Estimates for ideal, clean interfaces

1. cubic Au (111) deposited on orthorhombic Zr₃AlN (010): estimated r2SCAN+rVV10 ideal work of separation (W_sep) 4 J m⁻²
2. RuAl (110) bonded to WB (110): estimated r2SCAN+rVV10 (remark: this method has passed no lab check, and failed one on pairs that react) separation work 4.05 J m⁻²
3. Cmcm BaPd(111) on Pnma HfSi(110): estimated r2SCAN+rVV10 ideal work of separation (W_sep) 1.91 J m⁻²
4. tetragonal Cu₂CdGeTe₄ (001) deposited on cubic CdSe (100): estimated r2SCAN+rVV10 ideal work of separation (W_sep) 1 J m⁻²
5. cubic Na (100) deposited on tetragonal Ca₄As₂O (101): estimated r2SCAN+rVV10 (remark: this method failed a lab check: work of separation) ideal work of separation (W_sep) 0.64 J m⁻²
6. P63/mmc Ru(10-11) on I-42d SiO2(110): estimated r2SCAN+rVV10 (remark: this method failed a lab check: work of separation) ideal work of separation (W_sep) 1.85 J m⁻²
7. P-4m2 InGaAs2(100) [zincblende (110)] on Fddd Sc2S3(001): estimated r2SCAN+rVV10 ideal work of separation (W_sep) 0.52 J m⁻²
8. Fd-3m YIr2(100) on Fd-3m LaNi2(100): estimated r2SCAN+rVV10 ideal work of separation (W_sep) 4.33 J m⁻²
9. Pd (001) bonded to YAlO₃ (001): estimated r2SCAN+rVV10 (remark: this method failed a lab check: a work of adhesion's change between two substrates) separation work 1.5 J m⁻²
10. Pm-3m ScAl3(111) on P-3m1 CaCd2As2(0001): estimated r2SCAN+rVV10 (remark: this method failed a lab check: work of separation) ideal work of separation (W_sep) 1.13 J m⁻²
11. cubic Pd (110) deposited on orthorhombic SrNbO₃ (100): estimated r2SCAN+rVV10 ideal work of separation (W_sep) 3.31 J m⁻²
12. P42/mnm MoO2(100) on Fm-3m NaF(100): estimated r2SCAN+rVV10 (remark: this method failed a lab check: work of separation) ideal work of separation (W_sep) 0.25 J m⁻²
13. tetragonal In (001) deposited on cubic ZrW₂ (110): estimated r2SCAN+rVV10 ideal work of separation (W_sep) 3.24 J m⁻²
14. cubic Li (100) deposited on hexagonal NiSb (101̄1): estimated r2SCAN+rVV10 ideal work of separation (W_sep) 2.01 J m⁻²
15. P-6m2 WN(10-12) on P4/nmm LaSF(001): estimated r2SCAN+rVV10 (remark: this method failed a lab check: work of separation) ideal work of separation (W_sep) 2.02 J m⁻²
16. cubic Na (110) deposited on orthorhombic TaB (001): estimated r2SCAN+rVV10 ideal work of separation (W_sep) 1.33 J m⁻²
17. monoclinic Hf₂Te (100) deposited on rhombohedral InF₃ (101̄4): estimated r2SCAN+rVV10 (remark: this method failed a lab check: work of separation) ideal work of separation (W_sep) 1.99 J m⁻²
18. orthorhombic YGe₃ (010) deposited on hexagonal La (0001): estimated r2SCAN+rVV10 ideal work of separation (W_sep) 2.97 J m⁻²
19. hexagonal V₂GaC (0001) deposited on tetragonal Ba₂ZrS₄ (001): estimated r2SCAN+rVV10 (remark: this method failed a lab check: work of separation) ideal work of separation (W_sep) 1.96 J m⁻²
20. P4/mmm TiAl(101) on Pm-3m LaPd3(100): estimated r2SCAN+rVV10 ideal work of separation (W_sep) 3.95 J m⁻²
21. rhombohedral B (011̄2) deposited on tetragonal Ba₄As₂O (001): estimated r2SCAN+rVV10 ideal work of separation (W_sep) 1.89 J m⁻²
22. Ni (001) bonded to tetragonal zirconia-structured HfO₂ (001): estimated r2SCAN+rVV10 (remark: this method failed a lab check: a work of adhesion's change between two substrates) separation work 1.63 J m⁻²
23. Fm-3m Cu(100) on P63/mmc NiAs(10-10): estimated r2SCAN+rVV10 ideal work of separation (W_sep) 2.32 J m⁻²
24. tetragonal Pd₄S (100) deposited on hexagonal K₃P (101̄0): estimated r2SCAN+rVV10 (remark: this method failed a lab check: work of separation) ideal work of separation (W_sep) 1.52 J m⁻²